crystal	space group	theory	vibrational free energy (200 K) [meV/atom]
sodium niobate (NaNbO3)	C2/c	ML-DFT (r2SCAN)	52
GeAs2O4	P4_2/mbc	ML-r2SCAN+U	46